Estimated by a model fitted to DFT

Q: What does ML-r2SCAN+rVV10 give for a cubic TiC(100)/D022 NbGa$_3$(001) junction?
A: The work of separation W$_{sep}$ is 2.22 J/m2.

Q: What does ML-r2SCAN+rVV10 give for Pm-3n Nb3Au(110) on Pm-3m SrMnO3(110) (remark: this method failed a lab check: work of separation)?
A: The work of separation W$_{sep}$ is 3.9 J/m2.

Q: What does ML-r2SCAN+rVV10 give for Ibam SiSe2(110) on I-4 ZnIn2Se4(001)?
A: The work of separation W$_{sep}$ is 0.21 J/m2.

Q: What does ML-r2SCAN+rVV10 give for a tetragonal ZnSnAs$_2$(110)/tetragonal AgAuF$_4$(101) junction?
A: The work of separation W$_{sep}$ is 1.28 J/m2.

Task: estimate the ML-r2SCAN+rVV10 result for a β-Mn-type Mo$_3$Al$_2$C(110)/tetragonal TiAl$_3$(001) junction.
Answer: work of separation W$_{sep}$ 3.67 J/m2

Q: What does ML-r2SCAN+rVV10 give for a rock-salt ThP(100)/AlB2-type YSi$_2$(11$\bar{2}$0) junction?
A: The work of separation W$_{sep}$ is 1.36 J/m2.

Q: What does ML-r2SCAN+rVV10 give for a cubic Cu$_3$Au(100)/skutterudite IrAs$_3$(100) junction (remark: this method failed a lab check: work of separation)?
A: The work of separation W$_{sep}$ is 2.51 J/m2.

Q: What does ML-r2SCAN+rVV10 give for a cubic TiN(100)/hexagonal NbB$_2$(10$\bar{1}$1) junction?
A: The work of separation W$_{sep}$ is 1.79 J/m2.